The following values are all machine-learning estimates of the named functional's results, rather than calculations or measurements. Some random noise has been added.

Turning to Pt (111) on RuO$_{2}$ (110) with Cr impurities at 6.4e14 cm⁻² trapped beneath the film (remark: not checked against measurements), the ML-predicted DFT (r2SCAN) relaxed work of separation amounts to about 1.94 J m⁻².
The ML-predicted hybrid DFT (HSE06) result for the pair binding energy (neutral pair from neutral constituents, isolated defects minus complex) of B on Ge's site next to Nb on Ge's site in zinc-blende SiGe (F-43m, an ordered alloy) is 0.9 eV.
The ML-predicted DFT (r2SCAN) functional places the interface segregation energy (lowest-energy interface site minus semiconductor bulk site) for a substitutional Se atom at the boundary between Si (100) and a film of ScSb (remark: an idealized interface) at about -2.2 eV.
The entry for the Co$_\text{Si}$–Sc$_\text{N}$ center in Si$_2$N$_2$O (disilicon dinitride oxide) (Cmc2$_1$, orthorhombic) records the ML-predicted hybrid DFT (HSE06) binding energy (positive if they attract) (between neutral defects) as about 5.1 eV.
The ML-predicted r2SCAN+rVV10 result for the work of separation after relaxation of Cr (110) deposited over 1.9 atoms/nm² of P on α-cristobalite-type SiO$_{2}$ (111) (remark: this method failed a lab check: a work of adhesion's change between two substrates) is 0.99 J m⁻².
